A fitted model's guesses for real and hypothetical materials (not first-principles results):

In0.1875Al0.375Ga0.4375As/GaAs0.125P0.875 on In0.375Ga0.625As(001) was studied in ML-HSE06 + SOC, where its estimated energy gap of In0.1875Al0.375Ga0.4375As equals 1.39 eV.